Estimates for ideal, clean interfaces

{"compound": "orthorhombic PtGe(101) on top of tetragonal KN3(100)", "method": "ML-r2SCAN+rVV10", "remark": "this method failed a lab check: work of separation", "interface separation energy [J/m2]": 0.59}
{"compound": "delafossite PtCoO2(01-12) on top of orthorhombic CuTe(001)", "method": "ML-r2SCAN+rVV10", "interface separation energy [J/m2]": 0.62}
{"compound": "α-Ti3SiC2(10-12) on top of tetragonal Cs2HgO2(001)", "method": "ML-r2SCAN+rVV10", "remark": "this method failed a lab check: work of separation", "interface separation energy [J/m2]": 1.19}
{"compound": "Pmmn Cu3Sn(100) on Pnma SrCaSi(001)", "method": "ML-r2SCAN+rVV10", "remark": "this method failed a lab check: work of separation", "interface separation energy [J/m2]": 1.55}
{"compound": "tetragonal Sn(101) on top of L12 NbRh3(100)", "method": "ML-r2SCAN+rVV10", "interface separation energy [J/m2]": 3.65}
{"compound": "orthorhombic CsPbBr3(010) on top of orthorhombic Sr3Sn2O7(100)", "method": "ML-r2SCAN+rVV10", "interface separation energy [J/m2]": 0.83}
{"compound": "tetragonal LaOF(001) on top of tetragonal ZnSnAs2(100)", "method": "ML-r2SCAN+rVV10", "interface separation energy [J/m2]": 0.88}
{"compound": "Im-3m Nb(100) on F-43m BAs(100)", "method": "ML-r2SCAN+rVV10", "remark": "this method failed a lab check: work of separation", "interface separation energy [J/m2]": 4.31}
{"compound": "monoclinic MoO2(010) on top of tetragonal Sr3Ti2O7(001)", "method": "ML-r2SCAN+rVV10", "remark": "this method failed a lab check: work of separation", "interface separation energy [J/m2]": 1}
{"compound": "tetragonal PaAs2(001) on top of orthorhombic LaAsTe(001)", "method": "ML-r2SCAN+rVV10", "remark": "this method failed a lab check: work of separation", "interface separation energy [J/m2]": 1.03}
{"compound": "tetragonal Ta4N5(001) on top of antifluorite K2Te(111)", "method": "ML-r2SCAN+rVV10", "remark": "this method failed a lab check: work of separation", "interface separation energy [J/m2]": 0.62}
{"compound": "orthorhombic ScSi(010) on top of tetragonal YSi2(103)", "method": "ML-r2SCAN+rVV10", "interface separation energy [J/m2]": 1.81}